| formula | symmetry | system | theory | remark | result |
|---|---|---|---|---|---|
| GeNiO3 | P41 | - | ML-DFT-HSE06 | - | estimated energy band gap 3.88 eV |
| La2PdGa3 | P6/mmm | - | ML-DFT-r2SCAN | - | estimated energy band gap 0.00 eV |
| SrSe | Fm-3m | - | ML-r²SCAN and r²SCAN+rVV10 | - | static dielectric constant 10.0 |
| Ta2O5 on InAs | - | - | ML-r²SCAN with hybrid band edges | a learned potential made the glass; this method failed a lab check | electron barrier height 2.59 eV |
| Ga3V on amorphous Al2O3 | - | - | ML-DFT-r2SCAN | a learned potential made the glass; this method failed a lab check | eWF 4.06 eV |
| crystalline Mo3ZrN4/Al2O3 interface | - | - | ML-DFT-r2SCAN | a learned potential made the glass | work per unit area to separate the interface without relaxation 1.65 J m⁻² |
| BaGeS3 | P-1 | point defect Ba_i | ML-DFT-HSE06 | further charges may be stable | (1+/0) CTL above the VBM 2.13 eV |
| Fm-3m Ca(111) deposited on Pnma YF3(010) | - | - | ML-r²SCAN+rVV10 with HSE06 band edges | this method failed a lab check | Schottky barrier Φ_n 2.18 eV |
| Mg2MnAlSiWO9 | C2/m | - | ML-r²SCAN+U | without LO-TO splitting | top zone-centre optical mode 928 cm^-1 |
| CrTi2O6 | C2/m | - | ML-r²SCAN+U, with HSE06's ε∞ | - | static dielectric constant 62.6 |
| (101) Ba3NaWO6F surface | P21/m | - | ML-DFT-r2SCAN | - | surface energy 0.63 J m⁻² |
| Y2P5 | P1 | - | ML-DFT-r2SCAN | - | ΔH_f -1.04 eV/atom |
| AgSiP2Se6 bilayer | - | - | ML-r²SCAN+rVV10 | this method failed a lab check | interlayer separation energy 0.262 J m⁻² |
| I4/mmm Ba2ZnN2(001) on P-3m1 Pd3P2S8(0001) | - | - | ML-r²SCAN+rVV10 with HSE06 band edges | - | valence band offset E_v(Ba2ZnN2) − E_v(Pd3P2S8) 1.54 eV |
| W glass (ρ = 2.799 g/cm³) | - | - | ML-r²SCAN+rVV10 | a learned potential made the glass | energy of formation 0.49 eV/atom |
| KAs2 | Pnnm | - | ML-DFT-r2SCAN | - | static dielectric constant 8.9 |
| CaAg2Si2 | I4/mmm | - | ML-DFT-r2SCAN | - | B_0 84 GPa |
| junction between SrSnO3 and KSbO3 on LaGa0.5Sc0.5O3(001) | - | - | an ML model of a dielectric-dependent hybrid+SOC | this method failed a lab check | valence band offset E_v(SrSnO3) − E_v(KSbO3) -0.28 eV |
| amorphous SnO2 on monolayer WSe2 | - | - | ML-r²SCAN with hybrid band edges | a learned potential made the glass; this method failed a lab check | electron barrier height -1.85 eV |
| amorphous Lu0.6P0.4O1.9 on monolayer WS2 | - | - | ML-r²SCAN with hybrid band edges | a learned potential made the glass; this method failed a lab check | electron barrier height 2.83 eV |
| amorphous SiO2/HfO2 with an oxide layer of 75% B and 25% Nb | - | - | ML-DFT-r2SCAN | a learned potential made the glass; this method failed a lab check; the HfO2 is largely crystalline | ΔV_th -0.137 V |
| calcium hexafluoroplumbate | Fm-3m | - | ML-DFT-r2SCAN | - | high-frequency dielectric constant 1.96 |
| Pmmm KAuO2(010) on R-3m NaInSe2(10-14) | - | - | ML-r²SCAN+rVV10 with HSE06 band edges | - | valence band offset E_v(KAuO2) − E_v(NaInSe2) 0.67 eV |
| amorphous Ag7S58Se35 | - | - | ML-r²SCAN+rVV10 | a learned potential made the glass | density (d) 3.38 g/cm^3 |